Sr4Ni2PdRuN4 (space group Pmmm) | ML-r2SCAN | Drude plasma frequency 3.70 eV
Ir2AlSn (space group Fm-3m) | ML-r2SCAN | Drude plasma frequency 5.86 eV
Ca4Al38Ge4Mo3N21 (space group P4) | ML-r2SCAN | Drude plasma frequency 1.67 eV
Ta₃GeN (space group Cmcm) | ML-r2SCAN | intraband plasma energy at the r2SCAN level 4.05 eV
Hf₂SnSi (space group Pmma) | ML-r2SCAN | Drude plasma frequency 3.47 eV
Ca₂Pd₃Ga₂ (space group C2/m) | ML-r2SCAN | Drude plasma frequency 4.36 eV
Cr₃Mn₈Al (space group Cm) | ML-r2SCAN | Drude plasma frequency 1.84 eV
Sr3Pt2 (space group R-3) | ML-r²SCAN+rVV10, from the Fermi surface | average plasma frequency 2.07 eV
PdAsP (space group P21/c) | ML-r2SCAN | Drude plasma frequency 1.77 eV
BaSb₃ (space group P6₃/mmc) | ML-r²SCAN+rVV10 | Drude plasma frequency 4.54 eV
Er₈Os₅Cu₃ (space group P4/mmm) | ML-r2SCAN | Drude plasma frequency 4.42 eV
NdTiSb (space group I4/mmm) | ML-r²SCAN+rVV10 | Drude plasma frequency 2.13 eV
Fe₂CuAuP (space group Pmmm) | ML-r2SCAN | Drude plasma frequency 3.03 eV
ZrTi₂AlP (space group P4/mmm) | ML-r2SCAN | Drude plasma frequency 2.34 eV
Zn₉NiAg₈Ru₂Au₄ (space group P4/mmm) | ML-r2SCAN | Drude plasma frequency 5.08 eV
SrGaN (space group Cm) | ML-r2SCAN | Drude plasma frequency 2.69 eV
SrMgCu₂Si₂ (space group P3̄m1) | ML-r2SCAN | Drude plasma frequency 4.99 eV
Yb2In9Ni2Au7 (space group Ama2) | ML-r2SCAN | Drude plasma frequency 3.82 eV
CrSnS₂ (space group R3̄m) | ML-r2SCAN | Drude plasma frequency 4.73 eV
BaLaRu2Zr2 (space group P4/mnc) | ML-r²SCAN+rVV10 | Drude plasma frequency 3.11 eV
Mg₄Pd₅Pt₄ (space group I4/m) | ML-r2SCAN | Drude plasma frequency 3.62 eV
Fe₂Co₈Rh (space group C2/m) | ML-r2SCAN | Drude plasma frequency 5.86 eV
Y₁₅Hf₃Zr₂Ti₁₀S₂₀ (space group P2₁/m) | ML-r²SCAN+rVV10 | Drude plasma frequency 1.95 eV
Fe2Co7Al2B8 (space group P6mm) | ML-r2SCAN | Drude plasma frequency 1.80 eV
Sc₂MgTiC (space group P4/mmm) | ML-r2SCAN | Drude plasma frequency 1.83 eV
Y₃Nb₂Zn₂Ga₈ (space group P4̄3m) | ML-r2SCAN | Drude plasma frequency 3.03 eV
NiRu₂B₂ (space group P4/mbm) | ML-r2SCAN | Drude plasma frequency 3.86 eV
MgHgIn (space group P6̄2m) | ML-r2SCAN | Drude plasma frequency 6.46 eV
Ta₃InSn₂Pt₃ (space group P6₃/mmc) | ML-r2SCAN | Drude plasma frequency 2.08 eV
Er₁₀Se₁₁S₃ (space group P2/m) | ML-r²SCAN+rVV10, from the Fermi surface | average plasma frequency 2.55 eV
BaFeRh₄Ga₂ (space group P4/mmm) | ML-r2SCAN | Drude plasma frequency 3.01 eV
V6GaSe3S2 (space group C2/m) | ML-r2SCAN | Drude plasma frequency 1.18 eV